These calculated values have been blurred a little, so none is exact.

Checked the approximate HSE E_seg (relative to bulk In0.5Al0.5As) for interstitial H at the In0.5Al0.5As/In0.5Ga0.5As(001) interface (1.44×10¹⁴ per cm²) and got -0.23 eV.
Based on approximate r²SCAN, the E_seg (relative to bulk Si0.75Ge0.25) for Mg replacing Ge or Si at the interface between Si0.75Ge0.25 and the Si(110) substrate (1.19×10¹⁴ per cm²) (remark: another sort of site lies lower; the alloy is an ordered stand-in) is estimated at 0.0 eV.
As for Sb_As at the Al0.25Ga0.75As/GaAs(001) interface (1.56×10¹⁴ per cm²), the E_seg (relative to bulk Al0.25Ga0.75As) with approximate HSE comes out at -0.01 eV.
The predicted segregation energy from bulk Ge for the Ge/Si(001) heterojunction with N on an interfacial Ge or Si site (1.69×10¹⁴ per cm²) (remark: another sort of site lies lower), using approximate r²SCAN, is -0.5 eV.
For the E_seg (relative to bulk GaAs) for Sb in place of As at the interface of AlAs on GaAs(001) (0.78×10¹⁴ per cm²), the approximate r²SCAN value is 0.0 eV.
The segregation energy from bulk Ge that approximate r²SCAN assigns to the Ge/Si(001) heterojunction with N on an interfacial Ge or Si site (1.69×10¹⁴ per cm²) (remark: another sort of site lies lower) is about -0.5 eV.
